Values estimated by a neural network for known or invented materials (not simulated directly)

(110) Pd9ScY2 surface (space group No. 123); ML-RPBE; DFT (RPBE) adsorption energy for N*: 0.25 eV
Lu4InS7 (space group P-3m1), (01-11) surface; an ML model of the study of adsorption in HSE06 (starting from r2SCAN's structures); H adsorption energy (HSE06): -0.32 eV